Estimates, from a fitted model

Columns: ML-estimated Debye temperature θ_D [kelvins]; ML-estimated thermal conductivity κ [W/mK]
I-43d Ce2Si3: 339, 2.9
P-1 PbRh2O4: 278, 4.5
P6/mmm LuGa2Co3: 374, 14
P4/mbm Lu2InPd1.92Cu0.08: 209, 20
FeO6PTb2: 437, 2.4
Au0.38Pd0.62Te2: 188, 11
MnNbTiVZr: 311, 13
Pm-3m Fe3CuO: 368, 14
Mn2Fe: 443, 14
P21/m Ti2Se3: 296, 1.7
Cc ZrB2Ir2: 290, 13
BaZn9Co2: 300, 21
VPd2Te2: 163, 2.2
Mg3H4C5N10: 452, 5.0
Ca2SiIr5: 256, 12
SrPd2Rh9: 364, 38
Te4V2S13: 187, 1.3
Ta0.17Ce0.83Pd3P: 231, 3.5
LiPSe3: 190, 1.9
Ce2MnGa6: 287, 13
TbCo2Au2: 233, 19
Ti3Ta2C3Ni2: 459, 19
F-43m AlTi4S8: 411, 1.6
Sc3P2: 456, 6.4
NNb0.4Ta0.6: 577, 60
CaTa3Sn8Pd2: 238, 7.7
MnP2: 709, 14
TiTa6: 254, 26
K2V3Ru3: 232, 17
As2PbO3.6N0.4: 230, 1.2
HfRh2: 297, 11
Tb12AuSe2Br15: 176, 0.77